ML estimates for real and hypothetical materials:

At the ML-r2SCAN level, Tm₂Al₃Ga₂ (space group C2/m) shows an elastic stiffness C12 of 52 GPa.

According to ML-r2SCAN+rVV10, Sr₂AlSb₂ (space group Cmc2₁) has an imaginary part of the dielectric constant due to interband transitions at 0.5 eV of 6.2.